Rough figures, taken from calculations and perturbed at random.

The predicted GB segregation free energy for Pb-doped Cu at 700 K, using approximate r²SCAN, is about -0.69 eV.
Estimated conduction band discontinuity ΔE_c (positive if higher in YOBr) for YOBr on WS2 (approximate r2SCAN+rVV10 with HSE06 band edges): about 1.75 eV.
The donor level (1+/0) below E_c for a defect pair of the F interstitial and a La-for-Zr substitution in monoclinic ZrO2 (P21/c, #14) (remark: La_Zr–F_i(+1) can rearrange into a lower defect; the host may rearrange around La_Zr–F_i(+1); a lower state of La_Zr–F_i(+1) may be missing; the host may rearrange around La_Zr–F_i(0)), according to approximate HSE, is about 4.4 eV.
The approximate HSE donor level (1+/0) above E_v for a defect pair of a substitutional Bi impurity and a substitutional Bi impurity in diamond cubic Si is about 1.5 eV.
Based on approximate r²SCAN, the lowest obtained energy ΔE_min at 3.65 Å defect spacing and charge +1, measured from the closest-pair configuration for S on O's site next to Sn on Ga's site in β-Ga2O3 (C2/m) is estimated at about -0.2 eV.
Question: For a defect pair of a F-for-O substitution and a F-for-O substitution in cubic Y2O3, what is the transition level (2+/0) below E_c in approximate HSE? Answer: about 1.3 eV.
The predicted metastable transition level (3-/4-) below E_c for a defect pair of an O vacancy and a Ta-for-Hf substitution in HfZrO4 (Pc, #7, alloy with ordered site occupancy), using approximate HSE, is about 0.10 eV.
Estimated energy at the top of the highest solute-atom jump for vacancy-mediated Mn diffusion on the Ti sublattice in C54 TiSi2 (Fddd, #70) (approximate r²SCAN): about 3.45 eV.
Evaluating the transition level (4+/2+) above E_v for a defect pair of an O vacancy and an O vacancy in HfO2 (Pca21, #29) with approximate r²SCAN gives 3.1 eV.
For a Σ11(113) grain boundary in Cu with C in hole 1 and C for its roomy atom and P for its tight atom, in a 3-fold cell, the approximate r²SCAN grain boundary segregation energy per defect is about -0.32 eV.
The approximate HSE result for the (1 0 0) in-plane migration barrier of Pd_i diffusion in monoclinic ZrO2 (P21/c, #14, neutral charge state) is 2.46 eV.
In the case of a defect pair of a Zr-for-Hf substitution and a C-for-O substitution in monoclinic HfO2, the transition level (1+/2-) above E_v from approximate r²SCAN is 2.19 eV.
Approximate r²SCAN | S_i diffusion in monoclinic HfO2 (P21/c, #14, 2- charge state) (remark: r2SCAN's barrier changed by +0.62 eV from the smaller supercell to the larger, so it may not be converged in the cell's size; The r2SCAN search in 240 sites also met a path whose top is at only about 1.2 eV) | (1 0 0) in-plane migration barrier | 1.64 eV
Estimated ΔE_m ([0 0 1] direction) for Ag_i diffusion in rutile TiO2 (P42/mnm, #136, 2+ charge state, unpaired electrons: 1) (remark: The test that the top is a first-order saddle didn't settle) (approximate r²SCAN): about 0.9 eV.
